README: all listed values are machine-learned estimates of what the stated method would give and should not be cited as calculations or measurements. Some random noise has been added.

If ML-r²SCAN+rVV10 is used for ZrO2(111) (baddeleyite type) covered first with 1.3e15 boron atoms per square centimetre and then with Pd(111) (remark: this method failed a lab check: a work of adhesion's change between two substrates), the resulting work of separation is 1.58 J m-2.
At the ML-r²SCAN+rVV10 level, the relaxed work of separation (impurity left on the energetically preferred surface) for the Y(0001)/TaN(10-11) (ε-TaN type) boundary decorated with nitrogen at a coverage of 1.42 ML (remark: this method has passed no lab check, and failed one on pairs that react) is 2.02 J m-2.
The value we adopt for the ML-r²SCAN relaxed work of adhesion of the Ta(110)/TiO2-ended cubic perovskite-type SrTiO3(001) junction incorporating nitrogen at 1/2 monolayer coverage (remark: not checked against measurements) is about 1.4 J m-2.
If ML-HSE06 is used for titanium at an interstitial site held at the Se4V complex in Ge, the resulting trapping energy (energy released when the neutral cluster binds one more neutral interstitial) is 1.9 eV.
The ML-r²SCAN+rVV10 data give the work of separation (relaxed, with the impurity staying on whichever surface gives the lower energy) for an overlayer of Pd(001) on Pd-ended delafossite-type PdCoO2(0001) with 6.1e14 atoms/cm² of zirconium at the buried interface (remark: this method has passed no lab check, and failed one on pairs that react) as 4.1 J m-2.
In the ML-HSE06 description of a complex of substitutional copper on the Te site and a vacancy on the Mo sublattice at nearest-neighbour separation in monolayer MoTe2, the binding energy (neutral pair relative to its separate neutral parts, positive if bound) is 1.6 eV.
Checked the ML-HSE06 complex binding energy (neutral pair from neutral constituents, > 0 is attractive) for Sn incorporated on the Cu sublattice next to Be incorporated on the Cu sublattice in cuprous oxide (Pn$\bar{3}$m) and got about 1.58 eV.
The association energy (neutral defects, positive = bound) that ML-HSE06 assigns to the La–Pt complex (La_Ge–Pt_Ge) in zinc blende SiGe (an ordered alloy) is 1.3 eV.
Estimated binding energy (separated minus paired, all defects neutral) for yttrium occupying one Te site with an extra titanium atom on the monolayer as its nearest neighbour in monolayer MoTe2 (ML-HSE06): 0.99 eV.
ML-r²SCAN | an interstitial tantalum atom at the buried interface of Li (bcc)-covered Si(100) (remark: an idealized interface) | segregation energy per atom (most stable interface position minus a position inside the semiconductor) | -0.6 eV
Note on the Sc_Mo substitutional defect paired with an extra silver atom on the monolayer at nearest-neighbour distance in monolayer MoSe2: binding energy (separated minus paired, all defects neutral) with ML-HSE06 is 1.8 eV.
In this work, the pair binding energy for neutral defects (positive means attraction) for Sr on Si's site next to interstitial Ru in diamond cubic Si (Fd-3m) at the ML-HSE06 level is 2.8 eV.
In the case of a single silver interstitial trapped by the vacancy-dopant cluster Sn2V in diamond-cubic Ge, the neutral-interstitial binding energy from ML-HSE06 is about 3.2 eV.
This section concerns Ga on Ge's site next to interstitial Hf in zinc-blende SiGe (F-43m, an ordered alloy), whose binding energy (positive if they attract) (between neutral defects) in ML-HSE06 is 1.9 eV.
The ML-HSE06 result for the pair binding energy (neutral defects, energy released on pairing) of Se_As–Na_B in cubic BAs (F-43m, cubic) is about 2.3 eV.
